A fitted model's guesses for known or invented materials (not simulated directly)

When Ca3O3Te in R-3 is calculated with ML-r²SCAN, the hole effective mass along [001] is 4 m₀.

We ran ML-r2SCAN+U on Ti5Fe6Co4Ni5O30 in P2/c and found that its hole effective mass along [001] is 6 m₀.

We ran ML-r2SCAN+rVV10 on calcium arsenide in I-42d and found that its hole effective mass along [001] is 0.8 m₀.

When Cs2AgGaBr4Cl2 in I4/mmm is calculated with ML-r2SCAN+rVV10, the hole effective mass along [001] is 1.3 m₀.

When Ba3Ga2N4 (barium gallium nitride) in Pnna is calculated with ML-r²SCAN, the hole effective mass along [001] is 3 m₀.

When TaCO4 in I41md is calculated with ML-r²SCAN, the hole effective mass along [001] is 2.8 m₀.

We ran ML-r²SCAN on Cs3Ac(TiS4)2 in P-3m1 and found that its hole effective mass along [001] is 5 m₀.

We ran ML-r²SCAN on SrPH in R3m and found that its hole effective mass along [001] is 0.8 m₀.